Rough figures, taken from calculations and perturbed at random

Calculations on H in an interstitial position neighboring B replacing Si (H_i–B_Si) in alpha-quartz SiO2 [P3_221] with approximate hybrid DFT (HSE06) yield a binding energy Eb (B_Si[-1] + H_i[+1] ⇌ (B_Si-H_i)[0], energy released on pairing) of 2.21 eV. With approximate hybrid DFT (HSE06), we obtain for Be on B's site next to Si on B's site in h-BN [P63/mmc] a binding energy Eb (p-type limit, EF = Ev, energy released on pairing) of 0.52 eV. Calculations on N replacing O neighboring Al replacing Sc (N_O–Al_Sc) in cubic Sc2O3 [Ia-3] with approximate hybrid DFT (HSE06) yield a binding energy Eb (Al_Sc[0] + N_O[+2] ⇌ (Al_Sc-N_O)[+2], energy released on pairing) of 1.03 eV. With approximate hybrid DFT (HSE06), we obtain for Nb replacing Zr neighboring Ca replacing Zr (Nb_Zr–Ca_Zr) in m-ZrO2 (remark: the host may rearrange around Ca_Zr(0)) a binding energy Eb (neutral defects, energy released on pairing) of 2.39 eV. Calculations on C on S's site next to Re on Mo's site in 2H-MoS2 [P63/mmc] with approximate hybrid DFT (HSE06) (remark: the donor level of Re_Mo is probably too deep) yield a binding energy Eb (neutral defects, energy released on pairing) of 0.97 eV. Calculations on Be on Ga's site next to Te on As's site in CuAu-I ordered InGaAs2 [P-4m2] (an ordered alloy) with approximate hybrid DFT (HSE06) yield a binding energy Eb (Be_Ga[-1] + Te_As[+1] ⇌ (Be_Ga-Te_As)[0], energy released on pairing) of 0.39 eV. Calculations on Al on Hf's site next to La on Hf's site in HfO2 [Pca21] with approximate hybrid DFT (HSE06) (remark: the host may rearrange around Al_Hf–La_Hf(+1); the host may rearrange around La_Hf(+1)) yield a binding energy Eb (Al_Hf[0] + La_Hf[+1] ⇌ (Al_Hf-La_Hf)[+1], energy released on pairing) of 1.93 eV. Calculations on C on N's site next to a vacancy of N in wurtzite GaN [P63mc] with approximate hybrid DFT (HSE06) yield a binding energy Eb (neutral defects, energy released on pairing) of 2.6 eV. With approximate hybrid DFT (HSE06), we obtain for a native C interstitial neighboring P replacing Si (C_i–P_Si) in 4H-SiC [P6_3mc] a binding energy Eb (P_Si[+1] + C_i[+1] ⇌ (P_Si-C_i)[+2], energy released on pairing) of -0.71 eV. Calculations on H in an interstitial position neighboring a P substitutional (H_i–P_C) in cubic C [Fd-3m] with approximate hybrid DFT (HSE06) yield a binding energy Eb (P_C[+1] + H_i[0] ⇌ (P_C-H_i)[+1], energy released on pairing) of -0.62 eV. Calculations on Ge replacing Ga neighboring Ge replacing Ga (Ge_Ga–Ge_Ga) in beta-Ga2O3 [C2/m] with approximate hybrid DFT (HSE06) yield a binding energy Eb (Ge_Ga[+1] + Ge_Ga[+1] ⇌ (Ge_Ga-Ge_Ga)[+2], energy released on pairing) of -0.18 eV. With approximate hybrid DFT (HSE06), we obtain for a Ge substitutional neighboring a B substitutional (Ge_Si–B_Si) in c-Si a binding energy Eb (neutral defects, energy released on pairing) of 0.06 eV. Calculations on Li replacing Al neighboring C replacing N (Li_Al–C_N) in wurtzite AlN [P6_3mc] with approximate hybrid DFT (HSE06) (remark: C_N–Li_Al(+2) has rearranged away from the named sites; C_N–Li_Al can rearrange into a lower defect) yield a binding energy Eb (C_N[+1] + Li_Al[+1] ⇌ (C_N-Li_Al)[+2], energy released on pairing) of 4.6 eV. With approximate hybrid DFT (HSE06), we obtain for an oxygen–lanthanum divacancy (V_O–V_La) in A-La2O3 (remark: the host may rearrange around v_La–v_O(0); the host may rearrange around v_La(0)) a binding energy Eb (neutral defects, energy released on pairing) of 5.72 eV. With approximate hybrid DFT (HSE06), we obtain for a vacancy on the Hf sublattice neighboring Ta replacing Hf (V_Hf–Ta_Hf) in monoclinic ZrHfO4 [Pc] (an ordered alloy) (remark: Ta_Hf–v_Hf(-5) may not be converged; v_Hf can rearrange into a lower defect) a binding energy Eb (Ta_Hf[-1] + V_Hf[-4] ⇌ (Ta_Hf-V_Hf)[-5], energy released on pairing) of 0.13 eV. Calculations on W on In's site next to a vacancy of Ga in InGaZnO4 [P2/m] (an ordered alloy) with approximate hybrid DFT (HSE06) (remark: W_In–v_Ga can rearrange into a lower defect; W_In(+3) may not be converged; v_Ga(-1) can rearrange into a lower defect; v_Ga can rearrange into a lower defect) yield a binding energy Eb (W_In[+3] + V_Ga[-1] ⇌ (W_In-V_Ga)[+2], energy released on pairing) of 1.67 eV.